Estimates for ideal, clean interfaces

Q: What does surrogate r2SCAN+rVV10 give for cubic LaPb₃(100)/orthorhombic GeS(100) (remark: this method failed a lab check: work of separation)?
A: The interface separation energy is 0.89 J/m².

Q: What does surrogate r2SCAN+rVV10 give for R-3m MoB2(10-11) on Pnma PdGe(011)?
A: The interface separation energy is 2.84 J/m².

Q: What does surrogate r2SCAN+rVV10 give for cubic Pd(111)/TiSi₂(111) (Fddd)?
A: The interface separation energy is 4.04 J/m².

Task: estimate the surrogate r2SCAN+rVV10 result for tetragonal Sr₃Ti₂O₇(001)/orthorhombic ThSe₂(100).
Answer: interface separation energy 0.33 J/m²

Q: What does surrogate r2SCAN+rVV10 give for Cmce CoGe2(110) on Fm-3m CaF2(110) (remark: this method failed a lab check: work of separation)?
A: The interface separation energy is 0.52 J/m².

Q: What does surrogate r2SCAN+rVV10 give for F-43m NiMnSb(110) on Cc Cu2GeS3(010) (remark: this method failed a lab check: work of separation)?
A: The interface separation energy is 1.42 J/m².

Task: estimate the surrogate r2SCAN+rVV10 result for Tl(0001) on a HfC(110) (rock salt type) substrate (remark: this method has passed no lab check, and failed one on pairs that react).
Answer: work of interfacial separation per unit area 1.97 J/m²

Task: estimate the surrogate r2SCAN+rVV10 result for P6/mmm YB2(11-20) on Pm-3m PbTiO3(100) (remark: this method failed a lab check: work of separation).
Answer: interface separation energy 2.7 J/m²